Estimates only: a machine-learned model predicted what each named method would give, and no value below is a calculation or measurement. Some random noise has been added.

In ML-estimated r2SCAN, the interface segregation energy associated with the Mo3Si/Si(110) heterointerface hosting P at a site normally held by Si (remark: an idealized interface) is -0.8 eV.
The interface segregation energy (referenced to the dopant inside the semiconductor, negative if the best interface site attracts it) that ML-estimated r2SCAN assigns to the S_Si substitutional defect at the interface between Cr and Si(001) (remark: an idealized interface) is -2.1 eV.
Evaluating the interface segregation energy (lowest-energy interface site minus semiconductor bulk site) for C on the Ge sublattice at an interface site in the Zn/Ge(001) stack (remark: an idealized interface) with ML-estimated r2SCAN gives -0.1 eV.
Note on an interstitial Ti atom at the plane of contact between Zr2Cu and Si(001) (remark: an idealized interface): segregation energy (best interface site versus semiconductor bulk, negative values favour pile-up) with ML-estimated r2SCAN is -1.8 eV.
Applied to the Cu interstitial at the SiGe(110) face beneath a layer of Mo3Ge (remark: an idealized interface), ML-estimated r2SCAN gives the segregation energy per atom (most stable interface position minus a position inside the semiconductor) as -1.6 eV.
The table lists the ML-estimated r2SCAN interfacial segregation energy (energy at the preferred interface site, taking the semiconductor interior as zero) for the B interstitial at the junction of W and Si(110) (remark: an idealized interface) as -4.1 eV.
ML-estimated r2SCAN | an interface between Cd (hcp) and Si(110) containing one N atom in an interstitial position (remark: an idealized interface) | dopant segregation energy | -1.3 eV
Using ML-estimated r2SCAN, we find that the interfacial dopant segregation energy for the Mg_Si substitutional defect at the plane of contact between Sr and SiGe(001) (remark: an idealized interface) is -1.79 eV.
Density functional theory with ML-estimated r2SCAN puts the segregation energy (dopant energy at the best interface site minus that inside the semiconductor) for C at an interstitial site located at the Si(001)/Y2Au boundary (remark: an idealized interface) at -3.0 eV.
ML-estimated r2SCAN interfacial segregation energy (energy at the preferred interface site, taking the semiconductor interior as zero) for the O interstitial at the interface between Er and Si(001) (remark: an idealized interface): about -3.3 eV.
At the ML-estimated r2SCAN level, the dopant segregation energy (best interface site relative to the semiconductor interior, negative if the interface is preferred) for the Ru_i defect at the boundary between Si(001) and a film of YB2 (remark: an idealized interface) is -2.7 eV.
Next is Si on the Ge sublattice at the buried interface of NiB-covered Ge(110) (remark: an idealized interface), where ML-estimated r2SCAN puts the interface segregation energy at about -0.8 eV.
Question: For the PdGe/Ge(001) interface with the Zn-on-Ge substitution (remark: an idealized interface), what is the energy of segregation (dopant at the optimal interface site minus dopant in the semiconductor) in ML-estimated r2SCAN? Answer: -0.7 eV.
If ML-estimated r2SCAN is used for the Pt/Ge(111) heterointerface hosting Li at an interstitial site (remark: an idealized interface), the resulting segregation energy (minimum dopant energy over interface sites minus its energy within the semiconductor) is -1.3 eV.
The short answer is that the ML-estimated r2SCAN interface segregation energy for an extra Ti atom between lattice sites at the interface between Zr3Si2 (U3Si2 type) and Ge(111) (remark: an idealized interface) is -2.83 eV.
With exchange and correlation described by ML-estimated r2SCAN, the interface segregation energy (lowest-energy interface site minus semiconductor bulk site) for W at an interstitial site at the junction of ScAl3 and SiGe(001) (remark: an idealized interface) is -1.27 eV.
ML-estimated r2SCAN dopant segregation energy for Be at a site normally held by Si at the interface between Zr2Si (relaxed from COD 2310931) and Si(111) (remark: an idealized interface): -1.8 eV.
For a system consisting of one C atom in an interstitial position located at the Ge(001)/amorphous Sc0.9Si0.1O1.55 boundary (remark: an idealized interface; a learned potential made the glass), the ML-estimated r2SCAN energy of segregation (dopant at the optimal interface site minus dopant in the semiconductor) is -1.15 eV.
